Machine-learning estimates, not calculations

A pair made of a carbon-on-oxygen substitution and a lanthanum-on-germanium substitution in alpha-quartz GeO2 was studied in ML-predicted HSE06 (remark: shallow levels aren't counted), where its transition level above valence band (+1/0) equals 3.43 eV.
Within ML-predicted HSE06, Re on W's site next to Re on W's site in 2H-WSe2 [P63/mmc] (remark: shallow levels aren't counted) is found to have a transition level above valence band (+2/+1) of 0.49 eV.
Within estimated HSE06, a pair made of a tellurium substitutional and chromium at an interstitial site in diamond-cubic Ge (remark: shallow levels aren't counted) is found to have a transition level above valence band (+2/+1) of 0.61 eV.
Within surrogate HSE06, a pair made of an arsenic-on-hafnium substitution and a copper-on-hafnium substitution in monoclinic ordered Hf0.5Zr0.5O2 [No. 7] (an ordered alloy) (remark: shallow levels aren't counted) is found to have a transition level above valence band (-1/-2) of 2.7 eV.
Within surrogate HSE06, a pair made of a tin-on-silicon substitution and nitrogen at an interstitial site in α-quartz SiO2 [No. 154] (remark: shallow levels aren't counted) is found to have a transition level above valence band (+1/0) of 2.58 eV.
Within estimated HSE06, a pair made of a boron-on-hafnium substitution and a lanthanum-on-hafnium substitution in monoclinic HfO2 (remark: shallow levels aren't counted) is found to have a transition level above valence band (-1/-2) of 1.59 eV.
A pair made of an iron-on-aluminum substitution and fluorine at an interstitial site in sapphire (Al2O3) was studied in ML-predicted HSE06 (remark: shallow levels aren't counted), where its transition level above valence band (0/-1) equals 2.13 eV.
Within ML-HSE06, Ga on Ti's site next to Mn on Ti's site in anatase TiO2 [I41/amd] (remark: shallow levels aren't counted) is found to have a transition level above valence band (+1/0) of 1.04 eV.